Estimates for ideal, clean interfaces

## Al (111) [Fm-3m] on top of K2PdCl6 (110) [Fm-3m]
ML-estimated r2SCAN+rVV10 results
remark: this method failed a lab check: work of separation
work of separation per unit area: 1.25 J m⁻²

## In (110) [I4/mmm] on top of RhTe (10-10) [P63/mmc]
ML-estimated r2SCAN+rVV10 results
work of separation per unit area: 1.41 J m⁻²

## PdCoO2 (0001) [R-3m] on top of Ca2SiO4 (100) [Pnma]
ML-estimated r2SCAN+rVV10 results
remark: this method failed a lab check: work of separation
work of separation per unit area: 1.33 J m⁻²

## SnNb2O6 (100) [C2/c] on top of LaAlO3 (0001) [R-3c]
ML-estimated r2SCAN+rVV10 results
work of separation per unit area: 0.91 J m⁻²

## KMgH3 (110) [Pm-3m] on top of CaSnF6 (01-12) [R-3]
ML-estimated r2SCAN+rVV10 results
work of separation per unit area: 1.03 J m⁻²

## Ho2O2Se (01-11) [P-3m1] on top of TiO2 (100) [P42/mnm]
ML-estimated r2SCAN+rVV10 results
work of separation per unit area: 0.84 J m⁻²

## Nb2GaC (0001) [P63/mmc] on top of BaS (100) [Fm-3m]
ML-estimated r2SCAN+rVV10 results
remark: this method failed a lab check: work of separation
work of separation per unit area: 1.37 J m⁻²

## FeNi (001) [P4/mmm] on top of RuAl (100) [Pm-3m]
ML-estimated r2SCAN+rVV10 results
work of separation per unit area: 5.27 J m⁻²

## MgPd (111) [Pm-3m] on top of In (101) [I4/mmm]
ML-estimated r2SCAN+rVV10 results
work of separation per unit area: 2.45 J m⁻²

## F-43m CdS(100) on P4/nmm PbClF(001)
ML-estimated r2SCAN+rVV10 results
work of separation per unit area: 0.51 J m⁻²

## HfSi (001) [Pnma] on top of TiO2 (110) [P42/mnm]
ML-estimated r2SCAN+rVV10 results
remark: this method failed a lab check: work of separation
work of separation per unit area: 1.5 J m⁻²

## Cu3Al (001) [Pmmn] on top of LaCu2 (0001) [P6/mmm]
ML-estimated r2SCAN+rVV10 results
work of separation per unit area: 2.81 J m⁻²

## V5Si3 (101) [I4/mcm] on top of CuSe2 (010) [Pnnm]
ML-estimated r2SCAN+rVV10 results
work of separation per unit area: 3.06 J m⁻²

## P-3m1 PdTe2(0001) on P2/c GdTaO4(010)
ML-estimated r2SCAN+rVV10 results
remark: this method failed a lab check: work of separation
work of separation per unit area: 0.34 J m⁻²

## YbPd (110) [Pm-3m] on top of CuAl2 (110) [I4/mcm]
ML-estimated r2SCAN+rVV10 results
work of separation per unit area: 2.46 J m⁻²

## Nb3B2 (110) [P4/mbm] on top of TiO2 (110) [P42/mnm]
ML-estimated r2SCAN+rVV10 results
remark: this method failed a lab check: work of separation
work of separation per unit area: 2.93 J m⁻²